In4Te3As4Se in C2, monoclinic, evaluated at temperature T = 300 K by ML-r2SCAN+rVV10 => heat-capacity-weighted relative anharmonic linewidth (% of phonon frequency) 1.2
Ba2CoAs2 in Ibam, at 300 K by ML-r2SCAN+rVV10 => heat-capacity-weighted relative anharmonic linewidth (% of phonon frequency) 1.9
CaGeF6 in Pbcm, orthorhombic, evaluated at temperature T = 300 K by ML-DFT-r2SCAN => heat-capacity-weighted relative anharmonic linewidth (% of phonon frequency) 4.8
Al2MgC4 in R-3m, rhombohedral, evaluated at temperature T = 300 K by ML-r2SCAN+rVV10 => heat-capacity-weighted relative anharmonic linewidth (% of phonon frequency) 0.9
BaLiBS3 in P21/c, monoclinic, evaluated at temperature T = 300 K by ML-DFT-r2SCAN => heat-capacity-weighted relative anharmonic linewidth (% of phonon frequency) 6.1
Ag2GeTeO6 in R3, rhombohedral, evaluated at temperature T = 300 K by ML-DFT-r2SCAN => heat-capacity-weighted relative anharmonic linewidth (% of phonon frequency) 3.2
Ca4Mg2Te3S3 in Pmc21, at 300 K by ML-r2SCAN+rVV10 => heat-capacity-weighted relative anharmonic linewidth (% of phonon frequency) 2.5
Zn2SiSnTe3O3 in P-31m, trigonal, evaluated at temperature T = 300 K by ML-r2SCAN+rVV10 => heat-capacity-weighted relative anharmonic linewidth (% of phonon frequency) 4.4